Values estimated by a neural network for materials that may not exist (not first-principles results).

crystal & symmetry & method & resistivity times mean free path along best axis [×10⁻¹⁶ Ω m²] \\
\hline
Ba1 Ge1 Zn1 & P$\bar{6}$m2 & ML-r2SCAN meta-GGA & 47.6 \\
Ca2 Ge1 La1 & P2$_{1}$/m & ML-r2SCAN meta-GGA & 51.1 \\
Ge1 Hf1 Rh1 & P$\bar{6}$2m & ML-r2SCAN meta-GGA & 10.7 \\
Hf2 N4 Sc1 Zr1 & P2/m & ML-r2SCAN meta-GGA & 8.9 \\
La3 Ni3 Ru1 & C2/m & ML-r2SCAN meta-GGA & 19.5 \\
Nd1 O4 Pd2 & I4$_{1}$/a & ML-r2SCAN meta-GGA & 15.7 \\
La1 Ni1 Pt1 Zn2 & P4/nmm & ML-r2SCAN meta-GGA & 12.8 \\
B1 Nb1 Ta1 Y1 & P6$_{3}$mc & ML-r2SCAN meta-GGA & 17.9 \\
Ca3 Ge8 Ir3 & C2/m & ML-r2SCAN meta-GGA & 20.4 \\
Ag1 Ga1 Sr2 & Amm2 & ML-r2SCAN meta-GGA & 12.5 \\
HfVGa6 & P4/mmm & ML-r2SCAN meta-GGA & 23.1 \\
Ga1 Mg1 Pt2 & P4/mmm & ML-r2SCAN meta-GGA & 7.5 \\
ordered Ba$_{0.5}$Sr$_{2.5}$Au$_{2}$ & C2/m & ML-r2SCAN meta-GGA & 25.9 \\
Al4 Ge3 Si7 Ti4 & Pbcm & ML-r2SCAN meta-GGA & 18.4 \\
MgCu2Sc3O8 & R-3m & ML-r2SCAN+U & 60.6 \\
TiTc2Ir6Ru6Au & P4mm & ML-r2SCAN meta-GGA & 6.42 \\
C2 Ca2 Ir1 N2 Ni1 & P$\bar{4}$m2 & ML-r2SCAN meta-GGA & 18.7 \\
Fe3 Pt1 Sn4 Sr2 & P$\bar{4}$m2 & ML-r2SCAN meta-GGA & 22.4 \\
Hf2 Pd3 Pt1 & Cmmm & ML-r2SCAN meta-GGA & 16.3 \\
Hf1 Ni18 Sc1 Ti4 & Immm & ML-r2SCAN meta-GGA & 24.9 \\
Ga1 Pt1 Sr1 Zn1 & R3m & ML-r2SCAN meta-GGA & 11.9 \\
Au8 Ga1 Ir3 Nb2 & P2$_{1}$ & ML-r2SCAN meta-GGA & 17.4 \\
C3 Hf1 Ta2 & P$\bar{3}$m1 & ML-r2SCAN meta-GGA & 10.3 \\
Hf1 In1 & Pmmn & ML-r2SCAN meta-GGA & 12.1 \\
Cu4 Hf3 & I4/mmm & ML-r2SCAN meta-GGA & 13.3 \\
Cr3Zn2Ga2 & R-3m & ML-r2SCAN meta-GGA & 24.3 \\
N1 Sc3 Zn1 & Cmcm & ML-r2SCAN meta-GGA & 13.7 \\
Ca1 Ga1 N1 Y2 & P4/mmm & ML-r2SCAN+rVV10 & 150 \\
Au5 In2 O8 Sb4 Si2 Zn3 & I4/mmm & ML-r2SCAN meta-GGA & 25.2 \\
Er1 Ge1 Pb1 & P4mm & ML-r2SCAN meta-GGA & 11.6 \\
Au2 Cu9 Mo1 & P$\bar{3}$m1 & ML-r2SCAN meta-GGA & 12.6 \\
Ba2IrCu & Amm2 & ML-r2SCAN meta-GGA & 49.1 \\